{"formula": "K3YAs2O6", "sg": "P-3m1", "xc": "ML-r2SCAN + SOC", "conduction band spin-splitting energy [meV]": 0.0}
{"formula": "orthorhombic strontium thulium selenide (SrTm2Se4)", "sg": "Pnma", "xc": "ML-r2SCAN + SOC", "conduction band spin-splitting energy [meV]": 0.0}
{"formula": "tetragonal TaK2RbPo4", "sg": "I-42m", "xc": "ML-r2SCAN + SOC", "conduction band spin-splitting energy [meV]": 4.3}
{"formula": "rhombohedral strontium yttrium americium oxide (Sr2YAmO5)", "sg": "R3m", "xc": "ML-r2SCAN + SOC", "conduction band spin-splitting energy [meV]": 1.8}
{"formula": "orthorhombic barium actinium telluride (Ba2Ac2Te5)", "sg": "Cmce", "xc": "ML-r2SCAN + SOC", "conduction band spin-splitting energy [meV]": 0.0}
{"formula": "monoclinic rubidium aluminum arsenide (RbAlAs)", "sg": "C2/m", "xc": "ML-r2SCAN + SOC", "conduction band spin-splitting energy [meV]": 0.0}
{"formula": "monoclinic BaGeO4H2", "sg": "Cc", "xc": "ML-r2SCAN + SOC", "conduction band spin-splitting energy [meV]": 0.0}
{"formula": "monoclinic Zn3CaSi4Se4O8", "sg": "C2/m", "xc": "ML-r2SCAN + SOC", "conduction band spin-splitting energy [meV]": 0.0}
{"formula": "Ba2CaSe3", "sg": "Immm", "xc": "ML-r2SCAN + SOC", "conduction band spin-splitting energy [meV]": 0.0}
{"formula": "K2CaCl2F2", "sg": "I4/mmm", "xc": "ML-r2SCAN + SOC", "conduction band spin-splitting energy [meV]": 0.0}
{"formula": "MgBeSn2As4", "sg": "I-42m", "xc": "ML-r2SCAN + SOC", "conduction band spin-splitting energy [meV]": 0.0}
{"formula": "trigonal cesium hexafluororhenate(IV)", "sg": "P-3m1", "xc": "ML-r2SCAN + SOC", "conduction band spin-splitting energy [meV]": 0.0}
{"formula": "monoclinic Y2CdTe2S2", "sg": "P2/m", "xc": "ML-r2SCAN + SOC", "conduction band spin-splitting energy [meV]": 0.0}
{"formula": "trigonal CaBa3Ge2O8", "sg": "P-3m1", "xc": "ML-r2SCAN + SOC", "conduction band spin-splitting energy [meV]": 0.0}
{"formula": "triclinic W4BiPrLi2O16", "sg": "P-1", "xc": "ML-r2SCAN + SOC", "conduction band spin-splitting energy [meV]": 0.0}
{"formula": "tetragonal francium gallium telluride (FrGaTe2)", "sg": "I4/mcm", "xc": "ML-r2SCAN + SOC", "conduction band spin-splitting energy [meV]": 0.0}
{"formula": "orthorhombic Cs2B6PAuS13", "sg": "Fmm2", "xc": "ML-r2SCAN + SOC", "conduction band spin-splitting energy [meV]": 2.9}
{"formula": "monoclinic LiLa4Te2Au3S6", "sg": "Pc", "xc": "ML-r2SCAN + SOC", "conduction band spin-splitting energy [meV]": 2.3}
{"formula": "orthorhombic rubidium tetrachlorozincate", "sg": "Pnma", "xc": "ML-r2SCAN + SOC", "conduction band spin-splitting energy [meV]": 0.0}
{"formula": "RbHfF5", "sg": "Immm", "xc": "ML-r2SCAN + SOC", "conduction band spin-splitting energy [meV]": 0.0}
{"formula": "K8Sb4Te16As3P", "sg": "P3m1", "xc": "ML-r2SCAN + SOC", "conduction band spin-splitting energy [meV]": 2.2}
{"formula": "monoclinic radium lead sulfide (RaPb5S6)", "sg": "C2/m", "xc": "ML-r2SCAN + SOC", "conduction band spin-splitting energy [meV]": 0.0}
{"formula": "orthorhombic CsB2Rh3S6", "sg": "Cmc21", "xc": "ML-r2SCAN + SOC", "conduction band spin-splitting energy [meV]": 2.9}
{"formula": "NaTl2LaI6", "sg": "R-3", "xc": "ML-r2SCAN + SOC", "conduction band spin-splitting energy [meV]": 0.0}